Surrogate-model predictions

1. ZnSe [F-43m], Sn migration by the vacancy mechanism, zinc-blende, on Zn's site, paired with a vacancy of Zn, charge -2: ML-predicted r²SCAN migration barrier 1.58 eV
2. SnO [P4/nmm], Pt migration by the interstitial mechanism, tetragonal, charge 0: estimated HSE migration barrier 0.82 eV